Mn10Sn3Bi3 [P-62m] was studied in ML-r2SCAN, where its estimated electronic band gap equals 0.00 eV.

Ni2O (nickel oxide) [#129] was studied in ML-rev-vdW-DF2, where its estimated electronic band gap equals 0.00 eV.

Within ML-r2SCAN, orthorhombic perovskite NaPaO3 is found to have a formation energy of -3.32 eV/atom.

the La5Si3–GaN (000-1) interface was studied in ML-r2SCAN, where its interfacial energy γ equals 0.30 J/m².

Within ML-PBEsol, a neutral Y vacancy in Ca-Y-Zn compound Ca3YZn4 [#123] (under yttrium-rich conditions) is found to have a defect formation enthalpy ΔH_f of 2.19 eV.

Cs2Rb5TaFe2O10 [Ibca] was studied in ML-r2SCAN, where its effective hole mass equals 16.2 m_0.

Within ML-r²SCAN+rVV10 with HSE06 band edges, a NbAu2 (10-11) contact on NaHF2 (11-20) (remark: this method failed a lab check) is found to have an n-type Schottky barrier of 2.74 eV.

melt-quenched amorphous ZrWAl (atomic ratio Zr:W:Al = 81:14:5) was studied in ML-r2SCAN (remark: a learned potential made the glass), where its formation energy E_f equals 0.12 eV/atom.